Values estimated by a neural network for possibly hypothetical materials:

With ML-r2SCAN+rVV10 with HSE06 band edges, we obtain for Pd(100)/1L WSi₂N₄ (remark: this method failed a lab check) a Schottky barrier height for electrons of 1.08 eV.

Calculations on Sn(100)/1L SnO with ML-r2SCAN+rVV10 with HSE06 band edges (remark: this method failed a lab check) yield a Schottky barrier height for electrons of 1.79 eV.

With ML-r2SCAN+rVV10 with HSE06 band edges, we obtain for AuAl₂(111)/1L Sb₂Te₃ (remark: this method failed a lab check) a Schottky barrier height for electrons of -0.37 eV.

With ML-r2SCAN+rVV10 with HSE06 band edges, we obtain for W(111)/1L MoSe₂ (remark: this method failed a lab check) a Schottky barrier height for electrons of 0.75 eV.

Calculations on Cr(110)/1L PtS₂ with ML-r2SCAN+rVV10 with HSE06 band edges (remark: this method failed a lab check) yield a Schottky barrier height for electrons of 1.42 eV.

With ML-r2SCAN+rVV10 with HSE06 band edges, we obtain for Ta₂Se/1L HfSe₂ (remark: this method failed a lab check) a Schottky barrier height for electrons of 0.18 eV.

With ML-r2SCAN+rVV10 with HSE06 band edges, we obtain for monolayer GeS on 1T-TaSe2 (remark: this method failed a lab check) a Schottky barrier height for electrons of 1.81 eV.

Calculations on monolayer GaSe on Zr(0001) with ML-r2SCAN+rVV10 with HSE06 band edges (remark: this method failed a lab check) yield a Schottky barrier height for electrons of 1.60 eV.

Calculations on VTe₂/1L WSe₂ with ML-r2SCAN+rVV10 with HSE06 band edges (remark: this method failed a lab check) yield a Schottky barrier height for electrons of 1.30 eV.

With ML-r2SCAN+rVV10 with HSE06 band edges, we obtain for Sn(100)/1L WSSe (Se side down) (remark: this method failed a lab check) a Schottky barrier height for electrons of 1.04 eV.

With ML-r2SCAN+rVV10 with HSE06 band edges, we obtain for Bi(0001)/1L Bi₂Te₃ (remark: this method failed a lab check) a Schottky barrier height for electrons of -0.73 eV.

With ML-r2SCAN+rVV10 with HSE06 band edges, we obtain for monolayer WS2 on Mo(111) (remark: this method failed a lab check) a Schottky barrier height for electrons of 0.67 eV.